{"formula": "Zn₆Au₅Sb", "sg": "#71", "xc": "ML-DFT (r2SCAN)", "K_0 [GPa]": 105}
{"formula": "Sc₂ZnAl₇", "sg": "#115", "xc": "ML-DFT (r2SCAN)", "ω_p [eV]": 4.3}
{"formula": "NbSe5", "sg": "Cmcm", "xc": "ML-r2SCAN+rVV10", "shear modulus of elasticity [GPa]": 13}
{"formula": "Tm₃Y₁₃O₂₄", "sg": "#63", "xc": "ML-DFT (r2SCAN)", "remark": "without LO-TO splitting", "highest-frequency Γ mode without LO–TO splitting [cm-1]": 648}
{"formula": "ThMo₄BrO₇", "sg": "#107", "xc": "ML-DFT (r2SCAN)", "ω_p [eV]": 1.5}
{"formula": "amorphous Zr60Hf29Al11 oxynitride with 16% N", "xc": "ML-r2SCAN with HSE06's shift", "remark": "a learned potential made the glass; this method failed a lab check", "estimated Tauc gap [eV]": 3.9}
{"formula": "IrAl₆Ge₂", "sg": "#189", "xc": "ML-DFT (r2SCAN)", "estimated energy band gap [eV]": 0.0}
{"formula": "Cs₂Na₃H₁₅F₂₀", "sg": "#1", "xc": "ML-DFT (r2SCAN)", "CBM effective mass [m₀]": 0.6}